Neural-network predictions for possibly hypothetical materials (not simulated directly):

When aluminum(111) bonded to titanium nitride (110) is calculated with ML-r2SCAN+rVV10 (remark: this method failed a lab check), the ideal work of separation (W_sep) is 2.69 J m-2.
When a GaAs1−xSbx (x = 0.75)/InxAl1−xP (x = 0.625) heterostructure on a (001) GaSb substrate is calculated with ML-HSE06+SOC (remark: this method failed a lab check), the conduction band step from GaAs0.25Sb0.75 to In0.625Al0.375P is 0.25 eV.